Machine-learning estimates for materials that may not exist (not simulated directly)

[ML-r2SCAN+rVV10] Te2AsSe8F [No. 2]: estimated band gap = 0.87 eV
[ML-r2SCAN] HfNi3 [Pbcm]: estimated band gap = 0.00 eV